Approximate values: calculated results with some random noise added.

This section concerns hydrogen in tungsten at 700 K, whose GB segregation energy at the energetically preferred site in approximate r2SCAN meta-GGA is about -1.07 eV.
Applied to Ge(i) diffusion in rutile titanium dioxide (P42/mnm, #136, 4+ charge state) (remark: The test that the top is a first-order saddle didn't settle), approximate HSE06 hybrid DFT gives the Em along [0 0 1] as 0.33 eV.
When Cr(i) diffusion in β-silicon nitride (P63/m, #176, 1+ charge state, unpaired electrons: 5) is treated with approximate HSE06 hybrid DFT, the Em along [0 0 1] is about 0.1 eV.
The metastable acceptor level (0/-) below Ec for a C-on-O substitution adjacent to a Ta-on-Zr substitution in m-zirconia, according to approximate HSE06 hybrid DFT, is 2.68 eV.
The approximate HSE06 hybrid DFT value of the impurity energy at the interface relative to the Ge interior for an interstitial copper impurity at the film-substrate interface of GaAs on Ge(110) (1.46 x 10^14 cm^-2) (remark: another sort of site lies lower) is about 0.0 eV.
Evaluating the acceptor level (0/-) above Ev for a Li-on-Zn substitution adjacent to a Li-on-Zn substitution in zinc oxide (ZnO) with approximate HSE06 hybrid DFT gives -0.43 eV.
Next is interstitial O adjacent to interstitial O in α-quartz silica (P3221, #154) (remark: O_i–O_i(-3) is lower with its parts further apart; O_i–O_i(-3) may not be converged), where approximate HSE06 hybrid DFT puts the triple acceptor level (2-/3-) below Ec at about 1.02 eV.
The approximate HSE06 + SOC result for the VBO (GaAs relative to In0.125Al0.875As0.625P0.375) of the junction between GaAs and In0.125Al0.875As0.625P0.375, coherently strained to (001)-oriented GaAs is 0.60 eV.
Question: For the SrTiO3(100)/MgSe(100) heterointerface, what is the VBO (SrTiO3 relative to MgSe) in approximate r²SCAN+rVV10 with HSE06 band edges? Answer: -2.5 eV.
The approximate r2SCAN meta-GGA number for the shift in band alignment of AlAs with respect to GaAs of the AlAs/GaAs(001) heterojunction with an interfacial Cl interstitial (1.56 x 10^14 cm^-2) is about 0.1 eV.
For an O-on-N antisite adjacent to a Si vacancy defect in sinoite (disilicon dinitride oxide) (remark: O_N–v_Si can rearrange into a lower defect; v_Si can rearrange into a lower defect), the binding energy Eb (positive if bound) for O(N)^• + Vac(Si)^× ⇌ (O(N)–Vac(Si))^• expected from approximate PBE0 is about 1.74 eV.
Based on approximate HSE06 hybrid DFT, the double donor level (2+/+) below Ec for an oxygen divacancy in ferroelectric orthorhombic hafnium oxide is estimated at about 2.3 eV.
For the cubic ZrO2(111)/GeSb2Te4(0001) heterointerface, approximate r²SCAN+rVV10 with HSE06 band edges gives the VBO (ZrO2 relative to GeSb2Te4) as -3.08 eV.
In this work, the partition energy ΔE_part (Si0.75Ge0.25 − Si) for an interstitial copper impurity at the film-substrate interface of Si0.75Ge0.25 on Si(001) (1.69 x 10^14 cm^-2) (remark: the alloy is an ordered stand-in) at the approximate HSE06 hybrid DFT level is about 0.1 eV.
The approximate r2SCAN meta-GGA data give the grain boundary segregation free energy for zinc in tungsten at 750 K as -0.9 eV.
